compound  symmetry  case  method  remark  result
MnO2PdCu  P21/m  -  ML-r2SCAN  -  spin polarisation of current 23 %
CuRuF6  R-3  -  ML-r2SCAN  -  predicted least direct gap slope with log volume 0.12 eV
BaCu$_{2}$SnS$_{4}$  No. 20  hydrogen interstitial  ML-r²SCAN+rVV10 with HSE06 band edges  further charges may be stable  transition level below conduction band (0/-1) 0.62 eV
R-3m B(11-20) on Fd-3m La2Zr2O7(110)  -  -  ML-r²SCAN+rVV10  -  shortest distance across 1.43 Å